{"formula": "WGe", "sg": "P4/nmm", "case": "(103) surface", "xc": "ML-r2SCAN", "work function Φ [eV]": 4.55}
{"formula": "cubic Hf2NbOs intermetallic", "sg": "Fm-3m", "case": "(210) slab", "xc": "ML-r2SCAN", "work function Φ [eV]": 3.77}
{"formula": "hexagonal SnNi2Rh3 intermetallic", "sg": "P6/mmm", "case": "(0001) slab", "xc": "ML-r2SCAN", "work function Φ [eV]": 4.68}
{"formula": "CaLuS2", "sg": "P21/m", "case": "(010) surface", "xc": "ML-r2SCAN+rVV10", "work function Φ [eV]": 2.12}
{"formula": "rhombohedral Ti3W2B4C4 (01-12)", "sg": "R-3m", "xc": "ML-r2SCAN", "work function Φ [eV]": 4.29}
{"formula": "orthorhombic Au3AsTe4 (010)", "sg": "Pmn21", "xc": "ML-PBEsol", "work function Φ [eV]": 4.80}
{"formula": "monoclinic V6GaGe3Pd2 (111)", "sg": "P21/m", "xc": "ML-r2SCAN", "work function Φ [eV]": 4.32}
{"formula": "rhombohedral sodium zinc arsenide NaZn4As2 (11-20)", "sg": "R-3m", "xc": "ML-r2SCAN+rVV10", "work function Φ [eV]": 4.04}
{"formula": "trigonal Ir2Ag3 intermetallic", "sg": "P-3m1", "case": "(10-10) slab", "xc": "ML-r2SCAN", "work function Φ [eV]": 4.46}
{"formula": "monoclinic rhodium vanadium sulfide RhV3S8 (11-1)", "sg": "C2", "xc": "ML-r2SCAN+rVV10", "work function Φ [eV]": 5.81}
{"formula": "tetragonal Zr4CoSn intermetallic", "sg": "P4/mmm", "case": "(110) slab", "xc": "ML-r2SCAN", "work function Φ [eV]": 3.86}
{"formula": "triclinic scandium titanium nitride ScTi9N9 (-121)", "sg": "P-1", "xc": "ML-r2SCAN", "work function Φ [eV]": 2.73}
{"formula": "orthorhombic molybdenum nickel arsenide MoNi3As3 (010)", "sg": "Amm2", "xc": "ML-r2SCAN+rVV10", "work function Φ [eV]": 4.90}
{"formula": "Ga6Bi", "sg": "R-3", "case": "(11-20) surface", "xc": "ML-r2SCAN", "work function Φ [eV]": 4.13}
{"formula": "rhombohedral As (arsenic)", "sg": "R-3m", "case": "(0001) slab", "xc": "ML-r2SCAN", "work function Φ [eV]": 4.44}
{"formula": "PtSe8", "sg": "Fmmm", "case": "(011) surface", "xc": "ML-r2SCAN+rVV10", "work function Φ [eV]": 5.06}
{"formula": "tetragonal lanthanum ruthenium platinum silicide LaRuPtSi2 (103)", "sg": "P4/nmm", "xc": "ML-r2SCAN", "work function Φ [eV]": 3.91}
{"formula": "Y2CuGa2", "sg": "C2/m", "case": "(100) surface", "xc": "ML-r2SCAN", "work function Φ [eV]": 3.06}
{"formula": "PtGe2", "sg": "Pnnm", "case": "(120) surface", "xc": "ML-r2SCAN", "work function Φ [eV]": 4.62}
{"formula": "tetragonal Sr2TiSn intermetallic", "sg": "I-4c2", "case": "(100) slab", "xc": "ML-r2SCAN", "work function Φ [eV]": 2.72}
{"formula": "tetragonal MgCoGa2 intermetallic", "sg": "I4/mmm", "case": "(211) slab", "xc": "ML-r2SCAN", "work function Φ [eV]": 3.89}
{"formula": "monoclinic copper vanadium oxide Cu15V9O32 (100)", "sg": "C2/m", "xc": "ML-r2SCAN", "work function Φ [eV]": 5.19}
{"formula": "monoclinic calcium gallium silicide Ca3Ga4Si2 (001)", "sg": "C2/m", "xc": "ML-r2SCAN", "work function Φ [eV]": 3.61}
{"formula": "Li3V3Ge2Rh2", "sg": "P4/mbm", "case": "(301) surface", "xc": "ML-PBEsol", "work function Φ [eV]": 3.55}